Values estimated by a neural network for known or invented materials

Formula & Symmetry & Method & Result \\
\hline
CdBe$_2$Te$_3$ & Fdd2, No. 43 & ML-r2SCAN+rVV10 & hole effective mass 0.5 m₀ \\
Ba2Ca2Bi3 & C2/m & ML-HSE06 with spin-orbit coupling where it matters, averaged at 300 K, over all directions & ⟨m$_h$*⟩ (HSE06) 0.8 m₀ \\
Mg$_5$Sc$_2$Mn$_2$Cr$_6$S$_{20}$ & R3, No. 146 & ML-r2SCAN meta-GGA & hole effective mass 5 m₀ \\
Cs3AcBi2S6 & I-42d & ML-r2SCAN+rVV10 & hole effective mass 1.5 m₀ \\
BiSb7C2O14 & P-1 & ML-r2SCAN+rVV10 & hole effective mass 5 m₀ \\
Fr$_2$PdBr$_6$ & Fm$\bar{3}$m, No. 225 & ML-r2SCAN+rVV10 & hole effective mass 2.3 m₀ \\
C13H15BrF4N2 & Cc & ML-r2SCAN+rVV10 & hole effective mass 14 m₀ \\
CaY$_2$HfSe$_6$ & R3, No. 146 & an ML model of a calculation of effective masses (r2SCAN on HSE06's structure, without spin-orbit coupling) & average hole effective mass 0.8 m₀ \\
Li$_6$Ca$_3$Bi$_2$O$_{11}$ & C2, No. 5 & ML-r2SCAN meta-GGA & hole effective mass 4 m₀ \\
SrAg2SnTe3Se & P1 & ML-r2SCAN+rVV10 & hole effective mass 0.4 m₀ \\
LiNpFe6I21Br3 & P1 & ML-r2SCAN+rVV10 & hole effective mass 4 m₀ \\
Si2MoPdW3O17 & C2 & ML-r2SCAN+U & hole effective mass 8 m₀ \\
Rb$_2$CdZn$_2$O$_4$ & C2/m, No. 12 & ML-r2SCAN meta-GGA & hole effective mass 2.3 m₀ \\
MnInTeO$_6$ & P4$_2$nm, No. 102 & ML-r2SCAN+U & hole effective mass 3.0 m₀ \\
K6Li3YSc2Mo9O36 & P-1 & ML-r2SCAN meta-GGA & hole effective mass 25 m₀ \\
Ca$_6$Bi$_3$Sb & P2$_1$/c, No. 14 & ML-r2SCAN+rVV10 & hole effective mass 0.9 m₀ \\